ML estimates for real and hypothetical materials (not first-principles results):

AlNO4 (space group C2/m, monoclinic), (010) slab, from the bulk band edges / ML-r2SCAN / ionisation energy 8.1 eV
H0.65Si0.14B0.13N0.08 glass (2.153 g/cm3) / ML-r2SCAN+rVV10 (remark: a learned potential made the glass) / per-atom formation energy -0.1 eV per atom
Cd3ZnBe2S6 (space group I-42d), (106) surface / ML-r2SCAN+rVV10 / ionisation energy 6.4 eV
La in Co at 800 K / ML-r2SCAN / ΔG_seg at grain boundaries -2.0 eV
B2BiInO6 (space group R-3, rhombohedral), interstitial O (O(i)) / ML-r2SCAN with HSE06 band edges (remark: further charges may be stable) / ε(0/+1) − E_v 0.5 eV
Ce12Ti2Ru6S18O19 (space group P63mc) / ML-r2SCAN, quasi-harmonic to first order / r2SCAN-calculated average linear thermal expansivity at room temperature 9 10⁻⁶/K
HfS2 (space group R3m, rhombohedral), interstitial H (H(i)) / ML-r2SCAN+rVV10 with HSE06 band edges (remark: further charges may be stable) / ε(0/+1) − E_v 1.8 eV
junction between CaZrxTi1−xO3 (x = 0.75) and BaTiO3 on a (001) LaAl0.75In0.25O3 substrate / an ML model of a dielectric-dependent hybrid + SOC (remark: this method failed a lab check) / barrier height for holes going from CaZr0.75Ti0.25O3 to BaTiO3 -0.6 eV
amorphous As58Ga14Te28 / ML-r2SCAN+D3 (remark: a learned potential made the glass) / ΔE_form 0.0 eV per atom
junction between ZnxCd1−xSe (x = 0.375) and InP on a (001) InAs0.5P0.5 substrate / ML-HSE06 + SOC (remark: this method failed a lab check) / barrier height for electrons going from Zn0.375Cd0.625Se to InP 0.1 eV
Ba2CuPtSi2 (space group Fmmm, orthorhombic), (010) slab / ML-r2SCAN / workfunction 1.6 eV
a-HfO2 with a Ta3Mo metal gate, interfacial oxygen 7 nm⁻² / ML-r2SCAN (remark: a learned potential made the glass; this method failed a lab check) / effective metal work function 4.0 eV
Cu2CdSiS4(110)/CaHCl(001) / ML-r2SCAN+rVV10 with HSE06 band edges / barrier height for holes going from Cu2CdSiS4 to CaHCl 1.8 eV
P (space group I4/mmm, tetragonal), single scandium impurity atom / ML-r2SCAN / enthalpy of solution from the pure element -2.0 eV
As22Ge4Sb2Se72 glass / ML-r2SCAN (remark: a learned potential made the glass) / low-frequency dielectric constant 10
CdTe (space group P63mc, hexagonal), absolute temperature 300 K / ML-r2SCAN+rVV10 / lattice contribution to thermal conductivity in the isotopically pure limit 4 W m⁻¹ K⁻¹
V2Pd9Te (space group P4/mmm) / ML-r2SCAN / Drude plasma energy ħΩ_p 2.7 eV
Mg0.77Si0.12Al0.11O1.175 glass / ML-r2SCAN (remark: a learned potential made the glass) / ΔE_form -2.9 eV per atom
Fe3Ga2K2MnO10 (space group P-1, triclinic), (001) slab, from the bulk band edges / ML-HSE06 / ionisation energy 4.7 eV
CaIr2PtSc4 (space group R-3m, rhombohedral) / ML-r2SCAN / Drude plasma energy ħΩ_p 3.2 eV
crystalline W3Rh on amorphous ZrO2 / ML-r2SCAN (remark: a learned potential made the glass; this method failed a lab check) / effective metal work function 4.1 eV
B2CdI2O12Y2 (space group I-4, tetragonal) / ML-r2SCAN+rVV10 / bulk modulus B 128 GPa
Ba2Ga2NiO12Te2 (space group R-3, rhombohedral), (21-31) slab, from the bulk band edges / ML-r2SCAN+U / ionisation energy 6.7 eV
Au4Ge4Mg5 (space group I4/m, tetragonal) / ML-r2SCAN / Drude plasma energy ħΩ_p 4.6 eV
NiAl(110) on OsO2(101) (rutile structure) / ML-r2SCAN+rVV10 (remark: this method failed a lab check) / interfacial work of separation 2.6 J/m^2
NaP4Si3 (space group R-3m, rhombohedral) / ML-r2SCAN / bulk modulus B 47 GPa
Cl dissolved in Au at 500 K / ML-r2SCAN / ΔG_seg at grain boundaries -0.5 eV
PdBi2–1L-α-In2Se3 (tetrahedral In down) interface / ML-r2SCAN+rVV10 with HSE06 band edges (remark: this method failed a lab check) / Schottky barrier to the conduction band 0.1 eV
NbPtSi on c-BN(110) / ML-r2SCAN with HSE06 band edges (remark: this method failed a lab check) / Schottky barrier to the conduction band 3.0 eV
Zn0.5625Mg0.4375S0.125Se0.875/Al0.9375Ga0.0625As on GaAs(001) / ML-HSE06 + SOC (remark: this method failed a lab check) / barrier height for electrons going from Zn0.5625Mg0.4375S0.125Se0.875 to Al0.9375Ga0.0625As 0.1 eV
junction between InAs and Hg0.0625Cd0.9375S0.125Se0.5625Te0.3125 on a (001) Zn0.25Cd0.75Se substrate / ML-HSE06 + SOC (remark: this method failed a lab check) / barrier height for electrons going from InAs to Hg0.0625Cd0.9375S0.125Se0.5625Te0.3125 0.3 eV
Ag3Ge5P6 (space group I-43m, cubic) / ML-r2SCAN / static ε_r 19